Properties predicted by machine learning for possibly hypothetical materials (not simulated directly):

We ran ML-r2SCAN shifted to the HSE06 gap+SOC on Rb5CsCl6 [C2/m, no. 12] and found that its direct absorption onset at α = 1 μm⁻¹ is 6.14 eV.
When Rb2HgHBr5 [Cmc21, no. 36] is calculated with ML-r2SCAN+rVV10 shifted to the HSE06 gap, the direct absorption onset at α = 1 μm⁻¹ is 3.22 eV.
We ran ML-r2SCAN shifted to the HSE06 gap on Y2Si3O9 [P63/m, no. 176] and found that its direct absorption onset at α = 1 μm⁻¹ is 7.28 eV.
When Sr7CaRu8F48 [P-1, no. 2] is calculated with ML-r2SCAN shifted to the HSE06 gap, the direct absorption onset at α = 1 μm⁻¹ is 2.13 eV.
We ran ML-r2SCAN+rVV10 shifted to the HSE06 gap on Ge16H23TiY8 [P1, no. 1] and found that its direct absorption onset at α = 1 μm⁻¹ is 1.42 eV.
When Ca7HfP6 [Ibam, no. 72] is calculated with ML-r2SCAN shifted to the HSE06 gap, the direct absorption onset at α = 1 μm⁻¹ is 2.01 eV.
When Cd2ZrF8 [I-42m, no. 121] is calculated with ML-r2SCAN shifted to the HSE06 gap, the direct absorption onset at α = 1 μm⁻¹ is 7.42 eV.
We ran ML-r2SCAN+U shifted to the HSE06 gap on Ba2LaCoN6 [P1, no. 1] and found that its direct absorption onset at α = 1 μm⁻¹ is 1.44 eV.
When FrIn(SeO4)2 [Cm, no. 8] is calculated with ML-r2SCAN+U shifted to the HSE06 gap, the direct absorption onset at α = 1 μm⁻¹ is 5.47 eV.
When CsAuH3 [I4/mmm, no. 139] is calculated with ML-r2SCAN shifted to the HSE06 gap, the direct absorption onset at α = 1 μm⁻¹ is 3.49 eV.
We ran ML-r2SCAN shifted to the HSE06 gap on YPS3 [Cmcm] and found that its direct absorption onset at α = 1 μm⁻¹ is 2.22 eV.
We ran ML-r2SCAN+rVV10 shifted to the HSE06 gap on KPaH2Br8 [P-1, no. 2] and found that its direct absorption onset at α = 1 μm⁻¹ is 3.58 eV.
When H28C19N6O4 [C2/m, no. 12] is calculated with ML-r2SCAN+rVV10 shifted to the HSE06 gap, the direct absorption onset at α = 1 μm⁻¹ is 3.72 eV.
When Cs3Ta2NH10 [P-42c, no. 112] is calculated with ML-r2SCAN+rVV10 shifted to the HSE06 gap, the direct absorption onset at α = 1 μm⁻¹ is 3.76 eV.
We ran ML-r2SCAN+U shifted to the HSE06 gap on MgNi3SbF11 [C2/c] and found that its direct absorption onset at α = 1 μm⁻¹ is 5.09 eV.
When K2LiHgF6 [P21/c, no. 14] is calculated with ML-r2SCAN shifted to the HSE06 gap, the direct absorption onset at α = 1 μm⁻¹ is 1.49 eV.
We ran ML-r2SCAN shifted to the HSE06 gap on TlBa2AcF8 [I-4m2, no. 119] and found that its direct absorption onset at α = 1 μm⁻¹ is 6.46 eV.
We ran ML-r2SCAN shifted to the HSE06 gap on K2Na2ThS4 [C2/m, no. 12] and found that its direct absorption onset at α = 1 μm⁻¹ is 3.80 eV.
When K4MgHgSe2S2 [Immm, no. 71] is calculated with ML-r2SCAN+rVV10 shifted to the HSE06 gap, the direct absorption onset at α = 1 μm⁻¹ is 2.76 eV.
When Na2ThSnTe4 [P2/m, no. 10] is calculated with ML-r2SCAN+rVV10 shifted to the HSE06 gap, the direct absorption onset at α = 1 μm⁻¹ is 2.01 eV.
When Ho2Sn5O13 [P-1] is calculated with ML-r2SCAN+rVV10 shifted to the HSE06 gap, the direct absorption onset at α = 1 μm⁻¹ is 4.14 eV.
When W(PO4)2 [P-3m1, no. 164] is calculated with ML-r2SCAN+rVV10 shifted to the HSE06 gap, the direct absorption onset at α = 1 μm⁻¹ is 3.23 eV.
We ran ML-r2SCAN shifted to the HSE06 gap+SOC on Tl2SrMgBr6 [R-3, no. 148] and found that its direct absorption onset at α = 1 μm⁻¹ is 4.44 eV.
When AgCuZrSe3 [Cmcm] is calculated with ML-r2SCAN shifted to the HSE06 gap, the direct absorption onset at α = 1 μm⁻¹ is 1.05 eV.
We ran ML-r2SCAN shifted to the HSE06 gap on Ca2EuV2O8 [R-3m] and found that its direct absorption onset at α = 1 μm⁻¹ is 1.63 eV.
We ran ML-r2SCAN shifted to the HSE06 gap on RaCaMo2O8 [I-4m2, no. 119] and found that its direct absorption onset at α = 1 μm⁻¹ is 5.60 eV.
We ran ML-r2SCAN shifted to the HSE06 gap on YMgTiN3 [Pnma, no. 62] and found that its direct absorption onset at α = 1 μm⁻¹ is 2.17 eV.
When TlW(CO3)2 [C2/c, no. 15] is calculated with ML-r2SCAN shifted to the HSE06 gap, the direct absorption onset at α = 1 μm⁻¹ is 2.41 eV.
When Al2Se5 [C2/m, no. 12] is calculated with ML-r2SCAN+rVV10 shifted to the HSE06 gap, the direct absorption onset at α = 1 μm⁻¹ is 2.39 eV.
When HgC8F15 [P-1, no. 2] is calculated with ML-r2SCAN shifted to the HSE06 gap, the direct absorption onset at α = 1 μm⁻¹ is 5.03 eV.
We ran ML-r2SCAN shifted to the HSE06 gap on BaVAsO6 [P312] and found that its direct absorption onset at α = 1 μm⁻¹ is 3.48 eV.
We ran ML-r2SCAN shifted to the HSE06 gap+SOC on K2UZrO6 [Fm-3m] and found that its direct absorption onset at α = 1 μm⁻¹ is 3.93 eV.